Rough figures, taken from calculations and perturbed at random

approximate HSE run on cubic BN, Mg substitutional on B paired with a Be substitutional on B (MgB–BeB) finished: transition level above valence band (0/-1) = 1.09 eV
approximate HSE run on 4H-SiC, Mg substitutional on Si paired with a Mg substitutional on Si (MgSi–MgSi) (remark: Mg_Si–Mg_Si can rearrange into a lower defect) finished: transition level above valence band (0/-1) = 0.54 eV
approximate HSE run on ordered Hf₀.₅Zr₀.₅O₂ (Pc, No. 7), Y substitutional on Hf paired with a Ta substitutional on Hf (YHf–TaHf), alloy in an ordered configuration (remark: some electrons of Ta_Hf–Y_Hf(-4) may be the host's own; some electrons of Ta_Hf–Y_Hf(-5) may be the host's own; Ta_Hf–Y_Hf(-5) may not be converged) finished: transition level above valence band (-4/-5) = 5.61 eV
approximate HSE run on sapphire (Al₂O₃), Ca substitutional on Al paired with a C substitutional on O (CaAl–CO) (remark: the host may rearrange around C_O–Ca_Al(+2); the host may rearrange around C_O–Ca_Al(+3)) finished: transition level above valence band (+3/+2) = 1.97 eV
approximate HSE run on alpha-quartz SiO2 (P3221), B on Si's site next to Sn on Si's site finished: transition level above valence band (0/-1) = 2.5 eV